According to ML-DFT-r2SCAN, CsRbSmY7In2S16 (space group P21/c) has a r2SCAN high-frequency relative permittivity of 4.95. According to ML-DFT-r2SCAN, thulium iron arsenide (TmFe4As2) (space group P4_2/mnm, No. 136) has an incompressibility of 123 GPa. According to ML-r2SCAN+rVV10, the (10-11) surface of Pr4Si3S12 (space group R3c) (remark: 4f levels left out) has an ionisation energy of 5.95 eV. At the ML-G0W0 with spin-orbit coupling level, Ra2SrO3 (space group Immm) shows an estimated E_g of 3.70 eV. At the ML-DFT-PBEsol level, the (20-21) surface of Ti2NbC (space group P63/mmc) shows an E_surf of 2.28 J/m2. At the ML-DD-RSH-CAM level, a H interstitial defect in antimony oxysulfide (space group P-1, No. 2) (remark: further charges may be stable) shows a (+1/0) CTL above the VBM of 2.15 eV. According to ML-r2SCAN+rVV10, MgZrN2 (space group R3m) has an estimated E_g of 1.69 eV. At the ML-r2SCAN+rVV10 with HSE06 band edges level, 1L-phosphorene contacted by graphite (remark: this method failed a lab check) shows an n-SBH of 0.74 eV. According to ML-r2SCAN+rVV10, cubic ZrCoBi(110) on top of rhombohedral CaSnF6(01-12) (remark: this method failed a lab check) has a W_sep of 1.16 J/m2. According to ML-DFT-r2SCAN, Mo3Ni3C (space group Fd-3m) (remark: without LO-TO splitting) has a highest optical phonon frequency at Γ of 628 cm-1. According to ML-r2SCAN+rVV10, a-Zr22.4Si4.6Zn4.6Al3.9O64.5 (remark: a learned potential made the glass) has a modulus of elasticity in tension of 126 GPa. According to ML-r2SCAN+rVV10, a dilute Ag dopant in carbon (space group P6_3/mmc, No. 194) has a heat of solution with respect to the pure elemental solute of 7.61 eV. At the ML-DFT-r2SCAN level, intermetallic MgFe2Au9 (space group Cmcm, No. 63) shows an incompressibility of 138 GPa. At the ML-r2SCAN+U level, K2Bi(SO4)F3 (space group Pbcn, No. 60) shows an elastic shear modulus of 16.1 GPa. According to ML-RPBE, a (013)-oriented surface of copper titanium oxide (CuTiO2) (space group Imma, No. 74) has a COOH adsorption energy using the revised PBE functional of Hammer, Hansen and Nørskov of -0.75 eV. According to ML-r2SCAN+rVV10, cubic CsHgF3(110) on top of cubic Mo(110) (remark: this method failed a lab check) has a W_sep of 2.76 J/m2.